Learned estimates of DFT results for possibly hypothetical materials (not calculations):

Formula  Symmetry  System  Theory  Remark  Result
SmAg3Se3  R-3  (10-17) surface, from the bulk band edges  ML-r2SCAN+rVV10  4f levels left out  E_vac − E_VBM 5.36 eV
GaNb2C  R-3m, #166  -  ML-DFT-r2SCAN  -  formation enthalpy -0.53 eV/atom
a-MoSeS (atomic ratio Mo:Se:S = 26:48:26)  -  -  an ML model of a learned potential  -  mass density ρ_m 4.07 g cm⁻³
amorphous SiO2/HfO2 with an oxide layer of 75% Yb and 25% Sn  -  -  ML-DFT-r2SCAN  a learned potential made the glass; this method failed a lab check; the HfO2 is largely crystalline  ΔV_th -0.196 V
MgFeF4  C2/c, #15  at 300 K  ML-r2SCAN+U  -  isotope-pure lattice thermal conductivity (LTC) 4.7 W/m-K
In5Ni2Ga4  P2/m, #10  -  ML-DFT-r2SCAN  -  plasma energy ħω_p 5.86 eV
amorphous SiO2/HfO2 gate stack with 75% Ti–25% Sc oxide dipole layer  -  -  ML-DFT-r2SCAN  a learned potential made the glass; this method failed a lab check; the HfO2 is largely crystalline  ΔV_th -0.066 V
Li2V  I4/mmm, #139  (001) surface plane  ML-DFT-r2SCAN  -  workfunction 2.83 eV
Ru  P6_3/mmc, #194  dilute solid solution of calcium  ML-DFT-r2SCAN  -  ΔH_sol (elemental solute reference) 2.90 eV
Sb2MoO8  Pnn2, #34  -  ML-r2SCAN+U  -  predicted band-gap energy 1.96 eV
Ge23SbS48  C2, #5  -  ML-r2SCANh  -  predicted band-gap energy 0.94 eV
HgAlPa3YSe8  P1, #1  -  ML-DFT-HSE06  -  predicted band-gap energy 0.59 eV
Ga2Si2O7  P2_1/c, #14  F incorporated on the O sublattice  ML-r2SCAN with HSE06 band edges  further charges may be stable  ε(+/0) − E_v 4.68 eV
Sc8SiGe7B8O40  P2, #3  H interstitial, in the growth that favours it most  ML-r2SCAN with HSE06 band edges  further charges may be stable  ΔH_f (E_F = E_VBM + E_g/2) 0.91 eV
GaN (0001)–Ti5Si3 interface  -  -  ML-DFT-r2SCAN  -  interfacial energy γ 0.38 J/m^2
Sr2OCl2  C2, #5  -  ML-DFT-HSE06  -  ε_inf 2.83
Al24H22Na2O12P4  P-1, #2  -  ML-r2SCAN+rVV10  -  formation enthalpy -1.12 eV/atom
In0.5Ga0.5As/In0.6875Al0.3125As0.875P0.125 on InP(001)  -  -  ML-HSE06 + spin-orbit coupling  this method failed a lab check  valence-band edge of In0.5Ga0.5As above that of In0.6875Al0.3125As0.875P0.125 0.18 eV
Nb7Ag24PO32  R3m, #160  -  ML-DFT-HSE06  -  predicted band-gap energy 1.86 eV
Cr2Hf5TeO  Cmmm, #65  -  ML-DFT-r2SCAN  -  resistivity ρ at 300 K 109 uOhm cm
SnAu2RaS4  Pban, #50  -  ML-r2SCAN+rVV10  -  electron band mass 0.43 mₑ
NbC  P-6m2, #187  -  ML-DFT-PBEsol  -  resistivity ρ at 300 K 22.8 uOhm cm
SrSO4  Pnma  N on O's site  ML-r2SCAN with HSE06 band edges  further charges may be stable  ε(+/0) − E_v 1.70 eV
NiRh3La4  Pmm2, #25  -  ML-DFT-r2SCAN  -  predicted band-gap energy 0.00 eV